According to ML-r²SCAN, a CaNi$_{2}$O$_{3}$(010) slab (space group Cmc2$_{1}$, #36) has an ionization energy of 4.06 eV.